Estimated by a model fitted to DFT

| Crystal | Symmetry | Case | Theory | Remark | Result |
|---|---|---|---|---|---|
| alpha-Al2O3 | - | Nb on Al's site next to Si on Al's site | estimated HSE06 | - | binding energy (positive if they attract) (Nb_Al(0) + Si_Al(-1) → Nb_Al–Si_Al(-1)) 1.39 eV |
| c-BN | - | K at a site normally held by B immediately neighbouring Al on the B sublattice | surrogate HSE06 | shallow levels aren't counted | +2/+1 level, VBM-referenced 0.3 eV |
| monoclinic HfO2 | P21/c | substitutional Te on the O sublattice paired with an O atom at an interstitial site | estimated HSE06 | shallow levels aren't counted | transition level above valence band (+2/0) 2.44 eV |
| baddeleyite (ZrO2) | - | complex of potassium on the zirconium site and a carbon atom at an interstitial site | ML-HSE06 | - | binding energy associated with K_Zr(-1) + C_i(+4) → K_Zr–C_i(+3) 1.6 eV |
| 4H-SiC | - | single Cl interstitial directly beside an extra O atom between lattice sites | ML-HSE06 | shallow levels aren't counted | transition level above valence band (+1/-1) 2.13 eV |
| silicon | - | complex formed by a fluorine interstitial defect and a vanadium interstitial defect | estimated hybrid DFT (HSE06) | - | binding energy E_b for (F_i–vanadium_i)^{+} from F_i^{+} + vanadium_i^{0} (energy released on pairing) 1.35 eV |
| InGaZnO4 | P2/m | I substituting for O directly beside a single Si atom replacing Ga, an ordered alloy | ML-estimated HSE06 | - | binding energy at E_F = mid-gap -0.57 eV |
| α-quartz SiO2 | - | Cu_i interstitial paired with interstitial F | ML-HSE06 | - | binding energy (positive if they attract) (between neutral defects) 5.87 eV |
| diamond | - | nearest-neighbor pair of a Ni_i interstitial and oxygen replacing a carbon atom | estimated HSE06 | - | binding energy associated with O_C(+1) + Ni_i(+1) → O_C–Ni_i(+2) 0.5 eV |